Estimates for ideal, clean interfaces

formula & functional & remark & result \\
\hline
P$\bar{3}$m1 SnS$_2$(0001) on top of P$\bar{3}$m1 SnSe$_2$(0001) & ML-predicted r²SCAN+rVV10 & - & interface separation energy 0.3 J/m² \\
R$\bar{3}$m BaGeF$_6$(10$\bar{1}$0) on top of Fm$\bar{3}$m BaSe(100) & ML-predicted r²SCAN+rVV10 & - & interface separation energy 0.3 J/m² \\
Pt3Sn(111) on TiAl-ended Ti3AlN(001) (antiperovskite structure) & ML-predicted r²SCAN+rVV10 & this method has passed no lab check, and failed one on pairs that react & work of interfacial separation per unit area 3.7 J/m² \\
Immm Li$_2$PdO$_2$(001) on top of Cmce LaOS(110) & ML-predicted r²SCAN+rVV10 & - & interface separation energy 1 J/m² \\
P4mm PbTiO3(100) on Fm-3m Rb2S(110) & ML-predicted r²SCAN+rVV10 & - & interface separation energy 1 J/m² \\
P3$_1$12 V$_6$C$_5$(0001) on top of Cmc2$_1$ Al$_4$CO$_4$(110) & ML-predicted r²SCAN+rVV10 & this method failed a lab check: work of separation & interface separation energy 1.7 J/m² \\
Fm$\bar{3}$m Ag(110) on top of P4/mmm FePd(001) & ML-predicted r²SCAN+rVV10 & - & interface separation energy 2.7 J/m² \\
Zr(0001) deposited on MgSiN$_2$(100) (β-NaFeO2 structure) & ML-predicted r²SCAN+rVV10 & this method failed its lab check & work of interfacial separation per unit area 2.7 J/m² \\
Pt(001) on Ti2N(101) (anti-rutile structure) & ML-predicted r²SCAN+rVV10 & this method has passed no lab check, and failed one on pairs that react & work of interfacial separation per unit area 4.7 J/m² \\
P4$_2$/mnm IrO$_2$(100) on top of I4/mmm MoSi$_2$(001) & ML-predicted r²SCAN+rVV10 & - & interface separation energy 3.5 J/m² \\
Immm CsS(101) on top of Pna2$_1$ ZnSiN$_2$(010) & ML-predicted r²SCAN+rVV10 & - & interface separation energy 0.4 J/m² \\
Im-3m Ta(111) on P42/mnm TiO2(101) & ML-predicted r²SCAN+rVV10 & this method failed a lab check: work of separation & interface separation energy 2.8 J/m² \\